Predictions of a model fitted to DFT for materials that may not exist:

Q: What does ML-r2SCAN give for the Ti2AlN/diamond(001) metal-semiconductor junction?
A: The interface energy is 1.3 J/m².

Q: What does ML-r2SCAN give for the YRh/4H-SiC(0001) metal-semiconductor junction?
A: The interface energy is 1.3 J/m².

Q: What does ML-r2SCAN give for the PtGa2/GaN(000-1) metal-semiconductor junction?
A: The interface energy is 1.5 J/m².

Task: estimate the ML-r2SCAN result for Ag3Sb on AlGaN2(10-10).
Answer: interface energy 1.7 J/m²

Q: What does ML-r2SCAN give for the PdPb2/c-BN(001) metal-semiconductor junction?
A: The interface energy is 5.0 J/m².

Q: What does ML-r2SCAN give for the Nb3In/Si(111) metal-semiconductor junction?
A: The interface energy is 0.0 J/m².

Task: estimate the ML-r2SCAN result for the GdB6/AlAs(001) metal-semiconductor junction.
Answer: interface energy 0.9 J/m²

Q: What does ML-r2SCAN give for NbCo2Ga on SiGe(001)?
A: The interface energy is 1.4 J/m².

Q: What does ML-r2SCAN give for the Ta5B6/BeTe(001) metal-semiconductor junction?
A: The interface energy is 2.0 J/m².

Task: estimate the ML-r2SCAN result for the ErAs/CdSe(10-10) metal-semiconductor junction.
Answer: interface energy -0.3 J/m²

Q: What does ML-r2SCAN give for the MoN/InAlAs2(110) metal-semiconductor junction?
A: The interface energy is -2.5 J/m².

Q: What does ML-r2SCAN give for Lu3Si5 on α-Ga2O3(0001)?
A: The interface energy is -4.5 J/m².

Task: estimate the ML-r2SCAN result for the ReB2/InP(110) metal-semiconductor junction.
Answer: interface energy 2.5 J/m²

Task: estimate the ML-r2SCAN result for the CoSi/InAlP2(001) metal-semiconductor junction.
Answer: interface energy 1.7 J/m²

Q: What does ML-r2SCAN give for the Sc5Si3/In2AsP(001) metal-semiconductor junction?
A: The interface energy is -0.7 J/m².

Q: What does ML-r2SCAN give for the Sc5Si3/ZnS(001) metal-semiconductor junction?
A: The interface energy is -0.9 J/m².

Task: estimate the ML-r2SCAN result for ScIn3 on Cd2SeTe(001).
Answer: interface energy -0.2 J/m²

Task: estimate the ML-r2SCAN result for the Ta2AlC/4H-SiC(0001) metal-semiconductor junction.
Answer: interface energy 0.6 J/m²

Q: What does ML-r2SCAN give for the LaGa2/GaN(000-1) metal-semiconductor junction?
A: The interface energy is 1.1 J/m².

Q: What does ML-r2SCAN give for the ZrGa2/ZnS(110) metal-semiconductor junction?
A: The interface energy is 0.4 J/m².

Task: estimate the ML-r2SCAN result for the Be/N-terminated diamond(001) metal-semiconductor junction.
Answer: interface energy 1.8 J/m²

Task: estimate the ML-r2SCAN result for the Pt7Cu/AlGaAs2(110) metal-semiconductor junction.
Answer: interface energy -0.6 J/m²

Q: What does ML-r2SCAN give for the YSb/GaN(10-10) metal-semiconductor junction?
A: The interface energy is 0.8 J/m².

Task: estimate the ML-r2SCAN result for ScCu2Ga on CdTe(001).
Answer: interface energy -0.1 J/m²